Surrogate-model predictions

When Pbam PbZrO3(001) on I-4 ZnAl2Te4(100) is calculated with surrogate r2SCAN+rVV10, the work of separation is 0.3 J/m².
We ran surrogate r2SCAN+rVV10 on disilicon dinitride oxide (100) (Cmc2$_1$)/tantalum pentoxide (100) (C2/c) and found that its work of separation is 3 J/m².
When the Ca-terminated calcium titanate (010)/CuZn(110) interface is calculated with surrogate r2SCAN+rVV10 (remark: this method failed a lab check: a work of adhesion's change between two substrates), the work of separation is 0.9 J/m².
When P63/mmc Mg(0001) on R-3m Sr3V2O8(0001) is calculated with surrogate r2SCAN+rVV10 (remark: this method failed a lab check: work of separation), the work of separation is 0.5 J/m².
When Ni$_2$In$_3$(01$\bar{1}$1) (P$\bar{3}$m1)/NbRu(101) (P4/mmm) is calculated with surrogate r2SCAN+rVV10, the work of separation is 3 J/m².
We ran surrogate r2SCAN+rVV10 on TiRe(100) (Pm$\bar{3}$m)/vanadium phosphide (10$\bar{1}$0) (P6$_3$/mmc) and found that its work of separation is 4.6 J/m².
When Imm2 Cu2SnTe3(010) on Fm-3m Ar(100) is calculated with surrogate r2SCAN+rVV10 (remark: this method failed a lab check: work of separation), the work of separation is 0.1 J/m².
When P6/mmm YCo5(10-10) on Im-3m Ta(110) is calculated with surrogate r2SCAN+rVV10, the work of separation is 5 J/m².
We ran surrogate r2SCAN+rVV10 on NbGa$_3$(101) (I4/mmm)/ditungsten carbide (010) (Pbcn) and found that its work of separation is 4.2 J/m².
When tantalum(110) (Im$\bar{3}$m)/antimony(01$\bar{1}$5) (R$\bar{3}$m) is calculated with surrogate r2SCAN+rVV10, the work of separation is 2.6 J/m².
We ran surrogate r2SCAN+rVV10 on Zr$_5$Te$_4$(110) (I4/m)/thorium(100) (Fm$\bar{3}$m) and found that its work of separation is 1.5 J/m².
When tantalum hemicarbide (0001) (P$\bar{3}$m1)/zinc fluoride (100) (P4$_2$/mnm) is calculated with surrogate r2SCAN+rVV10 (remark: this method failed a lab check: work of separation), the work of separation is 2.5 J/m².
When I4/m Ti4O5(001) on P63/mmc Zr(0001) is calculated with surrogate r2SCAN+rVV10, the work of separation is 3.3 J/m².
We ran surrogate r2SCAN+rVV10 on P6/mmm TaB2(0001) on Pnma BaCO3(100) (remark: this method failed a lab check: work of separation) and found that its work of separation is 1.3 J/m².
We ran surrogate r2SCAN+rVV10 on magnesium aluminate (110) (Fd$\bar{3}$m)/calcium metaniobate (100) (Pbcn) and found that its work of separation is 0.9 J/m².
We ran surrogate r2SCAN+rVV10 on yttrium dihydride (110) (Fm$\bar{3}$m)/hafnium oxide (001) (P4$_2$/nmc) (remark: this method failed a lab check: work of separation) and found that its work of separation is 1.8 J/m².